Calculated results with some random noise added

## α-quartz SiO2, Ge_Si substitutional defect directly beside the Ge_Si substitutional defect
approximate HSE06 results
remark: Ge_Si–Ge_Si(-2) has rearranged away from the named sites; some electrons of Ge_Si–Ge_Si(-2) may be the host's own; the host may rearrange around Ge_Si–Ge_Si(-2)
0/-2 level below the conduction band minimum: 0.24 eV

## diamond-cubic Ge, one S atom in place of a host Ge atom paired with the O_i defect at nearest-neighbour distance
approximate HSE06 results
remark: at or just beyond a band edge in HSE06
CBM-referenced depth of ε(0/-1): -0.15 eV

## wurtzite ZnO, complex of substitutional Mg on the Zn site and an empty O lattice site at nearest-neighbour separation
approximate HSE06 results
+2/0 thermodynamic level below the CBM: 0.86 eV

## polar orthorhombic HfO2, Sr on the Hf sublattice directly beside N occupying one O site
approximate HSE06 results
+1/0 transition level relative to the CBM (downward): 4.5 eV

## hafnon (HfSiO4), complex of substitutional Si on the Hf sublattice and Si at a Hf site
approximate HSE06 results
remark: Si_Hf–Si_Hf(+4) may not be converged
transition level below conduction band (+4/+3): 8.03 eV

## zinc-blende AlAs (space group F-43m), Be on Al's site next to Be on Al's site
approximate HSE06 results
-1/-2 transition level relative to the CBM (downward): 2.06 eV

## InGaZnO4 (space group P2/m), N on O's site next to a vacancy of O, an ordered alloy
approximate HSE06 results
remark: the host may rearrange around N_O–v_O(+4); N_O–v_O(+4) may not be converged
+4/+2 level below the conduction band minimum: 2.5 eV

## wurtzite GaN, vacancy on the nitrogen site beside a gallium vacancy
approximate HSE06 results
remark: a lower state of v_Ga–v_N(+2) may be missing
distance of the +2/+1 level below the conduction band: 2.12 eV

## zinc-blende SiGe (space group F-43m), nearest-neighbour configuration of a vacancy on the Si sublattice and C substituting for Si, an ordered alloy
approximate HSE06 results
remark: C_Si–v_Si(0) can rearrange into a lower defect; C_Si–v_Si can rearrange into a lower defect
transition level below conduction band (+1/0): 0.5 eV

## HfZrO4 (space group Pc), C atom occupying an O site paired with Y in place of one Zr atom, an ordered alloy
approximate HSE06 results
CBM-referenced depth of ε(+1/-1): 2.47 eV

## rutile (TiO2), Mg_Ti substitutional defect immediately neighbouring Nb on the Ti sublattice
approximate HSE06 results
remark: sensitive to the host's soft mode; the host may rearrange around Mg_Ti–Nb_Ti(+1)
transition level below conduction band (+1/-1): 3.36 eV

## β-Ga2O3, C on O's site next to C on O's site
approximate HSE06 results
remark: C_O–C_O(+6) may not be converged; C_O–C_O(+4) may not be converged; the host may rearrange around C_O–C_O(+4); the host may rearrange around C_O–C_O(+6)
distance of the +6/+4 level below the conduction band: 3.73 eV